These calculated values have been blurred a little, so none is exact

With approximate HSE06, we obtain for Y occupying one Hf site next to C occupying one O site in ferroelectric orthorhombic HfO2 a fixed-charge binding energy (q = +1) of 0.66 eV.